Crystal; Space group; Case; Theory; Remark; Result
HfGeO4; I41/amd; -; ML-r²SCANh; -; εs 12.9
Mg0.125Zn0.875Te/AlSb0.6875As0.3125 heterojunction, strained to InP (001); -; -; ML-HSE06 + SOC; this method failed a lab check; band offset CBM(AlAs0.3125Sb0.6875) − CBM(Zn0.875Mg0.125Te) -0.39 eV
ordered Cd0.875Mg0.125Te; F-43m; neutral vacant Mg site, at the Mg-rich extreme; ML-r²SCAN+rVV10; -; formation energy 3.96 eV
Cs2K4Sr2Sn3HgO12; Pbca; -; ML-HSE; -; predicted electronic band gap 3.55 eV
BaPt2; Fd-3m; (311)-oriented surface; ML-r²SCAN; -; specific surface energy 0.98 J/m²
Hf; P6/mmm; dilute-limit Cu incorporation; ML-r²SCAN; -; ΔH_sol (elemental solute reference) 0.66 eV
Cu3SnGe2; P6/mmm; -; ML-PBEsol + SOC; -; electrical resistivity at 300 K 12.0 micro-ohm cm
La2Ga4CoRh; P4/m; -; ML-r²SCAN; -; electrical resistivity at 300 K 72 micro-ohm cm
ZrVSi on GaSb(001); -; -; ML-r²SCAN; -; areal energy density of the interface 0.44 J/m²
β-Al0.25In0.5Ga1.25O3/β-Ga0.5Al1.5O3 heterojunction, strained to β-Ga2O3 (001); -; -; an ML model of a dielectric-dependent hybrid + SOC; this method failed a lab check; band offset CBM(β-Al1.5Ga0.5O3) − CBM(β-Al0.25In0.5Ga1.25O3) 1.44 eV
Cu3Au(111) on NbC(001) (rock salt structure); -; -; ML-r²SCAN+rVV10; this method failed a lab check; work of separation 2.16 J/m²
ZnAl2O4; Fd-3m; Al and Zn on each other's sites, charge: 0; ML-r²SCAN; -; energy required to interchange two atoms on nearby lattice sites 0.87 eV
LaNb2B4; Immm; (112)-oriented surface; ML-r²SCAN; -; WF 3.15 eV
amorphous Ta60Ti30Si10 oxide; -; -; ML-r²SCAN+rVV10; a learned potential made the glass; E_form -3.08 eV atom⁻¹
KB4CN3; P63/mmc; -; ML-DD-RSH-CAM; -; predicted electronic band gap 3.15 eV
Zn0.52P0.31Zr0.17Ox glass; -; -; ML-r²SCAN+rVV10; a learned potential made the glass; gravimetric density 4.39 g cm⁻³
Y3IrPd2Sn3; P-62m; -; ML-r²SCAN; -; electrical resistivity at 300 K 29.6 micro-ohm cm
Fe0.54Si0.17B0.17Nb0.12 glass; -; -; ML-r²SCAN; a learned potential made the glass; gravimetric density 6.93 g cm⁻³
C13H10Cl2Ru2Se; C2/c; -; ML-r²SCAN+rVV10; -; CBM effective mass 5.3 m_e
Cu2MgSnSe4; I-4; C on Se's site; ML-DD-RSH-CAM; further charges may be stable; (-1/0) defect level above the top of the valence band 0.93 eV
β-Ga1.25Al0.75O3/β-In0.5Al0.5GaO3 heterojunction, strained to β-Al1.25In0.5Ga0.25O3 (001); -; -; an ML model of a dielectric-dependent hybrid + SOC; this method failed a lab check; band offset VBM(β-Al0.75Ga1.25O3) − VBM(β-Al0.5In0.5GaO3) -0.24 eV
cubic RbCaF3(110) on top of monoclinic ZnSiO3(100); -; -; ML-r²SCAN+rVV10 with HSE06 band edges; -; band offset VBM(RbCaF3) − VBM(ZnSiO3) -1.74 eV
amorphous Si69Mg31 oxide; -; -; ML-r²SCAN; a learned potential made the glass; E_form -2.91 eV atom⁻¹
La5IrAu2; P3; -; ML-r²SCAN; -; intraband plasma frequency 1.81 eV